1. In$_{x}$Ga$_{1-x}$P (x = 0.5)/In$_{x}$Al$_{1-x}$P (x = 0.25) heterostructure on GaP$_{0.6875}$Sb$_{0.3125}$(001): ML-HSE06 + spin-orbit coupling (remark: this method failed a lab check) hole barrier from the first layer into the second 0.34 eV
2. In$_{x}$Al$_{1-x}$As (x = 0.0625)/Si$_{1-x}$Ge$_{x}$ (x = 0.71875) heterostructure on Ge(110): ML-HSE06 + spin-orbit coupling (remark: this method failed a lab check) hole barrier from the first layer into the second -0.94 eV
3. In$_{0.5625}$Ga$_{0.4375}$As$_{0.0625}$P$_{0.9375}$/GaAs$_{1-x}$Sb$_{x}$ (x = 0.5) heterostructure on Ge(110): ML-HSE06 + spin-orbit coupling (remark: this method failed a lab check) hole barrier from the first layer into the second -1.01 eV
4. Zn$_{x}$Cd$_{1-x}$Se (x = 0.4375)/Cd$_{0.875}$Mg$_{0.125}$S$_{0.875}$Se$_{0.125}$ heterostructure on InP(001): ML-HSE06 + spin-orbit coupling (remark: this method failed a lab check) hole barrier from the first layer into the second 0.55 eV
5. Si0.125Ge0.875/Si0.71875Ge0.1875Sn0.09375 on Si0.78125Ge0.21875(001): ML-HSE06 + spin-orbit coupling (remark: this method failed a lab check) hole barrier from the first layer into the second 0.37 eV
6. In0.625Ga0.375As/GaAs on Ge(110): ML-HSE06 + spin-orbit coupling (remark: this method failed a lab check) hole barrier from the first layer into the second 0.30 eV
7. In$_{x}$Al$_{1-x}$N (x = 0.25)/Al$_{x}$Ga$_{1-x}$N (x = 0.5625) heterostructure on Mg$_{0.0625}$Zn$_{0.9375}$O(0001): ML-HSE06 + spin-orbit coupling (remark: this method failed a lab check) hole barrier from the first layer into the second 0.01 eV
8. In$_{0.5}$Ga$_{0.5}$As$_{0.0625}$Sb$_{0.9375}$/In$_{0.3125}$Al$_{0.375}$Ga$_{0.3125}$Sb heterostructure on InP(001): ML-HSE06 + spin-orbit coupling (remark: this method failed a lab check) hole barrier from the first layer into the second 0.18 eV
9. In$_{0.0625}$Ga$_{0.9375}$As$_{0.375}$Sb$_{0.625}$/In$_{x}$Al$_{1-x}$As (x = 0.8125) heterostructure on InAs(001): ML-HSE06 + spin-orbit coupling (remark: this method failed a lab check) hole barrier from the first layer into the second 0.55 eV
10. Hg0.3125Cd0.125Mg0.5625S0.4375Se0.5625/In0.6875Al0.3125As on Zn0.5Cd0.5Te(001): ML-HSE06 + spin-orbit coupling (remark: this method failed a lab check) hole barrier from the first layer into the second -0.93 eV
11. Si$_{1-x}$Ge$_{x}$ (x = 0.90625)/In$_{x}$Al$_{1-x}$As (x = 0.125) heterostructure on Si$_{0.21875}$Ge$_{0.78125}$(001): ML-HSE06 + spin-orbit coupling (remark: this method failed a lab check) hole barrier from the first layer into the second 0.98 eV
12. AlN/In$_{0.25}$Al$_{0.3125}$Ga$_{0.4375}$N heterostructure on GaN(10−10): ML-HSE06 + spin-orbit coupling (remark: this method failed a lab check) hole barrier from the first layer into the second -0.59 eV
13. In$_{0.625}$Ga$_{0.375}$P$_{0.875}$Sb$_{0.125}$/ZnS$_{1-x}$Te$_{x}$ (x = 0.625) heterostructure on GaAs(110): ML-HSE06 + spin-orbit coupling (remark: this method failed a lab check) hole barrier from the first layer into the second 0.20 eV
14. In0.25Ga0.75N/In0.1875Al0.8125N on AlN(0001): ML-HSE06 + spin-orbit coupling (remark: this method failed a lab check) hole barrier from the first layer into the second 0.64 eV
15. AlSb/In$_{0.3125}$Al$_{0.5625}$Ga$_{0.125}$Sb heterostructure on In$_{0.25}$Ga$_{0.75}$Sb(001): ML-HSE06 + spin-orbit coupling (remark: this method failed a lab check) hole barrier from the first layer into the second -0.22 eV
16. InP/Cd0.9375Mg0.0625S0.0625Se0.9375 on MgSe0.9375Te0.0625(001): ML-HSE06 + spin-orbit coupling (remark: this method failed a lab check) hole barrier from the first layer into the second 0.43 eV